Surrogate-model predictions

NiSb2(101) (Pnnm)/RuO2(100) (P4_2/mnm) junction by estimated r2SCAN+rVV10 → work of separation 1.3 J/m²
YZn(100) (Pm-3m)/Co(110) (Fm-3m) junction by estimated r2SCAN+rVV10 → work of separation 3.81 J/m²
TlCl(100) (Pm-3m)/CeO2(110) (Fm-3m) junction by estimated r2SCAN+rVV10 → work of separation 0.53 J/m²
NiGe(101) (Pnma)/InN(11-20) (P6_3mc) junction by estimated r2SCAN+rVV10 (remark: this method failed a lab check: work of separation) → work of separation 2 J/m²
Nb(110)/rock salt-structured TaN(110) by estimated r2SCAN+rVV10 (remark: this method has passed no lab check, and failed one on pairs that react) → work of separation 4.24 J/m²
Pt(111)/Ti5Si3(10−10) by estimated r2SCAN+rVV10 (remark: this method has passed no lab check, and failed one on pairs that react) → work of separation 5.32 J/m²
Pm-3m HoTl(100) on R-3m B6O(01-12) by estimated r2SCAN+rVV10 (remark: this method failed a lab check: work of separation) → work of separation 3.85 J/m²
PdGe(111) (Pnma)/Ti2GaC(0001) (P6_3/mmc) junction by estimated r2SCAN+rVV10 → work of separation 4.05 J/m²
YGe3(010) (Cmcm)/CrB(111) (Cmcm) junction by estimated r2SCAN+rVV10 → work of separation 2.89 J/m²
CoPt(100) (P4/mmm)/Ni3Sn4(100) (C2/m) junction by estimated r2SCAN+rVV10 → work of separation 3.6 J/m²
Nb3Te4(10-10) (P6_3/m)/ScGe(111) (Cmcm) junction by estimated r2SCAN+rVV10 → work of separation 1.28 J/m²
Zr3O(0001) (R-3c)/Ho(0001) (P6_3/mmc) junction by estimated r2SCAN+rVV10 → work of separation 2.98 J/m²